# Machine-learning estimates for real and hypothetical materials (not simulated directly)

| Compound | Space group | Case | Functional | Remark | Result |
|---|---|---|---|---|---|
| Sr₀.₅Pb₀.₅Hf₀.₇₅Sn₀.₂₅O₃/SrHfO₃ heterostructure on a (001) KTaO₃ substrate | - | - | an ML model of a dielectric-dependent hybrid + SOC | this method failed a lab check | VBM of Sr₀.₅Pb₀.₅Hf₀.₇₅Sn₀.₂₅O₃ relative to SrHfO₃ 1.1 eV |
| Sm11Ni4In9 | Cmmm | In and Ni on each other's sites, charge: 0 | ML-DFT (r2SCAN) | - | energy cost of swapping two nearby atoms 1.4 eV |
| Zn₇Mg₄RaO₁₂ | P3m1, no. 156 | - | ML-PBE0 | - | predicted band gap Eg 3.8 eV |
| (30-1) KTlHf₂Se₃ surface | P2/m, no. 10 | - | ML-r2SCAN+rVV10 | - | γ_surf 0.4 J/m^2 |
| (001) BaCa₂B₂Si₂ surface | Immm, no. 71 | - | ML-RPBE | - | adsorption energy of atomic hydrogen at the GGA-RPBE level -0.2 eV |
| rhombohedral LaCuO₃(10-14) on top of rhombohedral SbI₃(10-11) | - | - | ML-r2SCAN+rVV10 with HSE06 band edges | this method failed a lab check | electron Schottky barrier 1.6 eV |
| (11-1) Ca₂Ir₂Al surface | C2/c, no. 15 | - | ML-RPBE | - | adsorption energy of atomic chlorine at the GGA-RPBE level -2.3 eV |
| Ti₂VPt₅ | P4/mmm, no. 123 | - | ML-DFT (r2SCAN) | - | bulk modulus K 231 GPa |
| amorphous Si₀.₆₇B₀.₂₆Al₀.₀₇O₁.₄N₀.₂₉ | - | - | ML-r2SCAN+rVV10 | a learned potential made the glass | energy of formation ΔEf -2.5 eV per atom |
| amorphous La₂O₃-HfO₂-Al₂O₃ (31.4 mol% La₂O₃ and 11.4 mol% Al₂O₃, balance HfO₂) | - | - | ML-r2SCAN+rVV10 | a learned potential made the glass | gravimetric density 7.1 g cm⁻³ |
| C₅H₄Se₄ | Cmcm, no. 63 | - | ML-r2SCAN and r2SCAN+rVV10 | - | electronic dielectric constant 5.0 |
| Mg₄RhPd₃ | P4/mmm, no. 123 | - | ML-DFT (r2SCAN) | - | shear elastic modulus 51 GPa |
| SrPdGa₂ | Cmcm, no. 63 | - | ML-DFT (r2SCAN) | - | predicted band gap Eg 0.0 eV |
| MgS/Ga₀.₆₂₅Al₀.₃₇₅P heterostructure on a (001) MgS substrate | - | - | ML-HSE06 + SOC | this method failed a lab check | VBM of MgS relative to Al₀.₃₇₅Ga₀.₆₂₅P -2.0 eV |
| (100) Sc₂ZnZr surface | P4/mmm, no. 123 | - | ML-DFT (r2SCAN) | - | work function 3.4 eV |
| Ga₀.₃₇₅Al₀.₆₂₅As/AlSb₀.₁₂₅As₀.₈₇₅ heterostructure on a (001) GaAs₀.₂₅Sb₀.₇₅ substrate | - | - | ML-HSE06 + SOC | this method failed a lab check | VBM of Al₀.₆₂₅Ga₀.₃₇₅As relative to AlAs₀.₈₇₅Sb₀.₁₂₅ 0.1 eV |